Surrogate-model predictions

ML-predicted r2SCAN+rVV10 predicts that the CuPN2(100)/Al4C3(0001) interface has a W_sep of 1.98 J/m2.
ML-predicted r2SCAN+rVV10 predicts that the interface between Rh(001) and Mo2C(111) (remark: this method has passed no lab check, and failed one on pairs that react) has a W_sep of 4.53 J/m2.
ML-predicted r2SCAN+rVV10 gives P63/mmc Os(0001) on Pm-3m KMgF3(100) (remark: this method failed a lab check: work of separation) a W_sep of 0.64 J/m2.
ML-predicted r2SCAN+rVV10 predicts that the Nb(111)/ThNi2(10-10) interface has a W_sep of 5.01 J/m2.